Estimates, from a fitted model

For each compound: ML-estimated band gap E_g [eV]; ML-estimated volume per atom V₀ [Å³]
Cs0.94Rb0.06Tl0.9Cl3, 2.5 33.4
K2Se2, 1.7 35.3
Ga5C3N (P63/mmc), 1.6 12.40
Sr5(Sc7O13)2, 5.3 12.37
RbSe2Y, 3.2 30.2
CaGe0.05Ag2Te4Sn0.95, 0.77 30.4
MgTeO4, 3.9 10.98
Ge0.96Si0.04CuO3, 3.5 12.06
GaHgS4N4, 2.8 21.9
AgNaSe (Pnma), 1.2 21.8
RbHgInSe3, 2.1 31.0
Bi0.1Sb1.9Te3, 0.23 32.0
InAg1.75Rh0.8625Sb4.8875Se11, 0.9 25.2
PbS4SnTl2, 1.6 26.7
GeRhSb, 0.60 18.88
GdKSe4Sn, 1.9 30.3